Predictions of a model fitted to DFT (not calculations):

[ML-r2SCAN+rVV10] Sb4O5Cl2 (Cmc2_1): energy separation to the next conduction band = 0.08 eV
[ML-r2SCAN+U] potassium cobalt oxide KCoO2 (R-3m): energy separation to the next conduction band = 0.68 eV
[ML-r2SCAN+rVV10] H18C9N10O15 (P2_1/c): energy separation to the next conduction band = 0.01 eV
[ML-r2SCAN meta-GGA] Rb2BaTe2O6 (R-3m): energy separation to the next conduction band = 0.45 eV
[ML-r2SCAN meta-GGA] ordered BeTe0.6Se0.4 (I-4m2): energy separation to the next conduction band = 0.25 eV
[ML-r2SCAN+rVV10] cesium thallium praseodymium bromide CsTl2PrBr6 (R3): energy separation to the next conduction band = 0.05 eV
[ML-r2SCAN+rVV10] LaSr2BTe4 (P2/m): energy separation to the next conduction band = 0.64 eV
[ML-r2SCAN+rVV10] Tl2AsCl3F2 (P-1): energy separation to the next conduction band = 0.40 eV
[ML-r2SCAN meta-GGA] sodium lanthanum actinium fluoride Na2LaAcF8 (I-4m2): energy separation to the next conduction band = 0.03 eV
[ML-r2SCAN meta-GGA] Rb2Zn3Si6O16 (P-1): energy separation to the next conduction band = 1.54 eV
[ML-r2SCAN+rVV10] Cu8K8SbP7S40 (Cm): energy separation to the next conduction band = 0.09 eV
[ML-r2SCAN+rVV10] Tl3I2F (C2/c): energy separation to the next conduction band = 0.30 eV